Surrogate-model predictions

According to ML-r2SCAN+rVV10, tetragonal MoO2(100) on tetragonal La2O2Te(101) (remark: this method failed a lab check: work of separation) has an interfacial work of separation of 0.95 J/m^2.
According to ML-r2SCAN+rVV10, hexagonal WC(10-10) on tetragonal BaHCl(101) (remark: this method failed a lab check: work of separation) has an interfacial work of separation of 0.9 J/m^2.
At the ML-r2SCAN+rVV10 level, Sb(0001) on LiCl(110) (remark: this method failed a lab check: a work of adhesion's change between two substrates) shows an interfacial work of separation of 0.24 J/m^2.
At the ML-r2SCAN+rVV10 level, Pm-3m ZrRh3(100) on I-42d CuPN2(101) (remark: this method failed a lab check: work of separation) shows an interfacial work of separation of 3.49 J/m^2.
At the ML-r2SCAN+rVV10 level, tetragonal Ti2N(110) on tetragonal W2B(101) shows an interfacial work of separation of 4.78 J/m^2.
At the ML-r2SCAN+rVV10 level, P63/mmc Ru(0001) on I41md TaP(001) shows an interfacial work of separation of 5.69 J/m^2.
According to ML-r2SCAN+rVV10, cubic NiSi2(110) on rhombohedral PtCoO2(0001) has an interfacial work of separation of 5.55 J/m^2.
At the ML-r2SCAN+rVV10 level, Ce(001) on SnO2(110) (rutile structure) (remark: this method failed a lab check: a work of adhesion's change between two substrates) shows an interfacial work of separation of 3.27 J/m^2.
According to ML-r2SCAN+rVV10, W(111) [Im-3m] on orthorhombic Ga(100) has an interfacial work of separation of 3.7 J/m^2.
At the ML-r2SCAN+rVV10 level, cubic Th(110) on cubic LaPb3(110) shows an interfacial work of separation of 2.43 J/m^2.
At the ML-r2SCAN+rVV10 level, cubic NbFeSb(110) on cubic PbS(110) shows an interfacial work of separation of 2.11 J/m^2.
According to ML-r2SCAN+rVV10, trigonal Mg3Nb6O11(10-10) on trigonal HfS2(0001) has an interfacial work of separation of 1.07 J/m^2.
According to ML-r2SCAN+rVV10, tetragonal V3B2(100) on cubic ZrN(100) has an interfacial work of separation of 3.29 J/m^2.
According to ML-r2SCAN+rVV10, cubic Co(110) on tetragonal AgInS2(110) (remark: this method failed a lab check: work of separation) has an interfacial work of separation of 2.01 J/m^2.
At the ML-r2SCAN+rVV10 level, P63/mmc Sm(0001) on Pnma Ru4Si3(001) shows an interfacial work of separation of 3.79 J/m^2.
At the ML-r2SCAN+rVV10 level, tetragonal VNi3(001) on cubic Cs(110) shows an interfacial work of separation of 1.07 J/m^2.